Estimated by a model fitted to DFT

film of R-3m strontium orthovanadate (01-12) on R-3m Ba3P2O8 (01-15) | estimated r2SCAN+rVV10 | interfacial work of separation 0.92 J/m^2